To the reader: each result here is what a machine-learned model estimates the named functional would give, not a calculation or measurement. Some random noise has been added.

The short answer is that the ML-estimated HSE06 binding energy Eb (neutral defects, energy released on pairing) for Be on Ga's site next to interstitial S in zinc-blende GaAs (F-43m) is about 0.64 eV.
If you need the pair binding energy (neutral defects, isolated defects minus complex) for a defect pair of bismuth replacing oxygen and platinum replacing tin in rutile tin dioxide (No. 136), ML-estimated HSE06 gives about 1.51 eV.
Result for a silver atom occupying an indium lattice site adjacent to a vanadium atom occupying an indium lattice site in indium gallium zinc oxide (InGaZnO4) (P2/m, an ordered alloy), ML-estimated HSE06 level, pairing energy (neutral defects, energy released on pairing): 3.3 eV.
Here the E_bind (neutral pair from neutral constituents, positive = bound) for the complex formed by an interstitial Ta atom and an interstitial Au atom in zincblende GaP is given by ML-estimated HSE06 as about 0.75 eV.
ML-estimated HSE06 complex binding energy for neutral defects (positive means attraction) for a vacancy of F next to interstitial Zn in CaF2 (Fm-3m): 1.2 eV.
Going by ML-estimated HSE06, the binding energy (positive if they attract) (between neutral defects) for Cu_{Ga}–Ni_{Ga} in gallium phosphide should be about -0.1 eV.
Within the ML-estimated HSE06 approximation, the binding energy (positive if they attract) (between neutral defects) for Si-site Ti complexed with interstitial Ru in 4H-silicon carbide takes the value 0.8 eV.
The ML-estimated HSE06 number for the association energy (neutral defects, energy cost of separating the pair) of Mo on Ca's site next to Si on F's site in CaF2 (Fm-3m) is about 5.3 eV.
For a system consisting of a Zn interstitial defect adjacent to the O self-interstitial in θ-alumina, the ML-estimated HSE06 E_b for neutral pair from neutral constituents (positive = bound) is 3.12 eV.
Property: binding energy of the complex (positive means attraction) for neutral pair from neutral constituents; system: Sb on Sc's site next to interstitial S in cubic Sc2O3 (Ia-3); ML-estimated HSE06 value: about 4.2 eV.
With ML-estimated HSE06, the binding energy (neutral defects, positive means attraction) for Bi on O's site next to interstitial Ti in Cu2O (Pn-3m) is 1.3 eV.
Result for the complex formed by a F dopant on a P site and an O dopant on a P site in InP, ML-estimated HSE06 level, E$_{bind}$ (neutral defects, positive if bound): 0.8 eV.
At the ML-estimated HSE06 level, the binding energy E_b (neutral defects, positive = bound) for a defect pair of an O vacancy and vanadium at an interstitial site in wurtzite ZnO (No. 186) is 0.9 eV.
When the Au_i-H_C associate in 4H-SiC is treated with ML-estimated HSE06, the complex binding energy (neutral defects, isolated defects minus complex) is 4.9 eV.
We report the ML-estimated HSE06 pair binding energy (neutral defects, energy released on pairing) for a defect pair of a Si dopant on a Ga site and a C dopant on a Sb site in zinc-blende GaSb (F-43m) as 0.3 eV.
